crystal; theory; remark; elastic modulus [GPa]
a-In₀.₅₄Ga₀.₂₇Zn₀.₁₃Ge₀.₀₆O₁.₄₇; ML-r²SCAN+rVV10; a learned potential made the glass; 106